Surrogate-model predictions for materials that may not exist (not calculations)

Sr3CaTa2O9 (space group P-3m1); ML-r2SCAN; gap slope with pressure: 5 meV/GPa
Zr6Co2Ga (space group Immm); ML-r2SCAN; lowest plasmon: 16.6 eV